Machine-learning estimates, not calculations

| Crystal | Theory | Remark | W_sep [J m-2] |
|---|---|---|---|
| scheelite CaWO4 (112)/monoclinic Ta2O5 (110) | surrogate r²SCAN+rVV10 | - | 0.75 |
| cubic Pd13Te3 (100)/cubic ScAuSn (100) | surrogate r²SCAN+rVV10 | this method failed a lab check: work of separation | 2.9 |
| spinel ZnCr2O4 (100)/rhombohedral LiRhO2 (10-14) | surrogate r²SCAN+rVV10 | - | 2.02 |
| Fm-3m RbI(100) on I-42m Cu2ZnSiTe4(001) | surrogate r²SCAN+rVV10 | - | 0.27 |
| cubic SrF2 (110)/double perovskite Ca3WO6 (001) | surrogate r²SCAN+rVV10 | - | 0.9 |
| TaN (10-10) [P-6m2]/monoclinic MoO2 (10-1) | surrogate r²SCAN+rVV10 | - | 1.51 |
| Sn(100) on NiGe(111) (MnP structure) | surrogate r²SCAN+rVV10 | this method has passed no lab check, and failed one on pairs that react | 1.35 |
| Td-WTe2 (001)/cubic HfO2 (111) | surrogate r²SCAN+rVV10 | this method failed a lab check: work of separation | 0.43 |
| hexagonal Pt2Si3 (0001)/cubic V3Ge (111) | surrogate r²SCAN+rVV10 | - | 4.47 |
| cubic CoGa (110)/hexagonal InN (11-20) | surrogate r²SCAN+rVV10 | this method failed a lab check: work of separation | 1.81 |
| trigonal Sb2Te (0001)/monoclinic YNbO4 (22-1) | surrogate r²SCAN+rVV10 | this method failed a lab check: work of separation | 0.4 |
| Pnma Ni2Si(001) on Cmc21 K2S3(100) | surrogate r²SCAN+rVV10 | this method failed a lab check: work of separation | 1.79 |
| β′-NbRu (110)/tetragonal CsN3 (101) | surrogate r²SCAN+rVV10 | this method failed a lab check: work of separation | 1.21 |
| R-3c IrF3(01-12) on Pnma SrCaSi(001) | surrogate r²SCAN+rVV10 | - | 2.9 |
| orthorhombic TiGe2 (111)/orthorhombic ScAlN2 (110) [wurtzite (10-10)] | surrogate r²SCAN+rVV10 | this method failed a lab check: work of separation | 1.44 |
| orthorhombic Ti6Ge5 (110)/CsCl-type NdHg (111) | surrogate r²SCAN+rVV10 | - | 2.48 |
| WC-type MoP (10-11)/tetragonal Hf2Ge (101) | surrogate r²SCAN+rVV10 | - | 3.79 |
| cubic Laves phase ZrW2 (111)/cubic LuMg (110) | surrogate r²SCAN+rVV10 | - | 3.77 |
| trigonal TiSe2 (0001)/tetragonal Sn (100) | surrogate r²SCAN+rVV10 | - | 0.54 |
| tetragonal Ni3P (110)/cubic LaTe (100) | surrogate r²SCAN+rVV10 | - | 1.84 |
| tetragonal V3B2 (100)/perovskite KTaO3 (110) | surrogate r²SCAN+rVV10 | this method failed a lab check: work of separation | 2.6 |
| tetragonal Ir3Si (001)/cubic Cu3VS4 (110) | surrogate r²SCAN+rVV10 | this method failed a lab check: work of separation | 1.86 |
| hexagonal Cd (0001)/hexagonal CdSe (0001)A | surrogate r²SCAN+rVV10 | this method failed a lab check: work of separation | 0.54 |
| cubic Mo3Si (100)/tetragonal TaP (001) | surrogate r²SCAN+rVV10 | - | 5.62 |